Machine-learning estimates, not calculations

estimated r2SCAN+rVV10 run on ScGe(111) [Cmcm]/YB12(100) [Fm-3m] interface finished: work of separation = 2.76 J/m2
estimated r2SCAN+rVV10 run on YPo(100) [Fm-3m]/TaB(010) [Cmcm] interface finished: work of separation = 2.48 J/m2
estimated r2SCAN+rVV10 run on P21/m ZrTe3(10-1) on Pm-3m CoAl(110) finished: work of separation = 1.71 J/m2
estimated r2SCAN+rVV10 run on LaMg3(111) [Fm-3m]/Li2Te(111) [Fm-3m] interface (remark: this method failed a lab check: work of separation) finished: work of separation = 0.74 J/m2